Estimates, from a fitted model

# ML-estimated work function [electron volts]; ML-estimated highest zone-centre phonon frequency [cm⁻¹]; ML-estimated bulk modulus B [GPa]; ML-estimated Debye temperature [K]
SrLaAuSe3 4.34 190 50.1 200
BaHf0.99Ta0.01O3 3.75 582 169 490
Ce3Si5 (P-62m) 3.37 395 82 330
BiMnNb 4.18 241 93 230
S11Ta9 4.63 416 124 290
Sb2Se6Sn 5.29 237 30.9 170
SnSb2Te3.4Se0.6 5.00 167 34.6 170
Ca2NaI0.4Cl0.6O6 4.67 896 69 430
Ba3As2 2.58 165 33.5 180
Na8SiTe6 4.12 353 19.6 170
CClCuN (P63mc) 5.15 2019 26.6 210
Li0.4Be0.2Ge1.8Ga0.6N3 (Cmc21) 5.29 886 152 610
NiSr 2.47 232 35.3 200
GeMnS3 5.29 426 36.1 260
ZrC0.9009Si0.0091 3.83 513 218 700
B12La 3.32 1088 214 1000
ZrS0.66Se1.34 (P-3m1) 5.29 313 36.9 230
K3Br6C 4.36 707 12.4 140
BaSnTe3 4.53 188 26.0 150
SiTe4V2 4.72 419 43.4 210
MnGe0.62P0.38S3 5.42 528 37.0 260
Ca3Mg2O5 3.60 511 126 710
Cs2Te0.96S0.04 2.32 101 11.1 100
F2Hg3Te2 5.11 293 37.8 130